Rough figures, taken from calculations and perturbed at random

Within approximate HSE06, the V_O-V_O pair in ferroelectric orthorhombic HfO2 is found to have a +2/+1 level, VBM-referenced of 4.53 eV.